amorphous As62Ta38 oxide was studied in ML-hybrid DFT (HSE06) (remark: a learned potential made the glass), where its predicted band gap Eg including band-tail states equals 4.52 eV.